# Properties predicted by machine learning for known or invented materials (not first-principles results)

compound	space group	case	functional	ionization potential [eV]
RbBiMo2O8	Pccm	(010) surface	ML-DFT-r2SCAN	5.42
magnesium arsenate(13-1)	C2/c, #15	-	ML-DFT-r2SCAN	7.57
Ag2SiTe3(010)	Pnma, #62	-	ML-DFT-r2SCAN	5.01
ordered Hg0.2Mg0.8O(111)	Pnnm, #58	-	ML-r2SCAN+U	5.11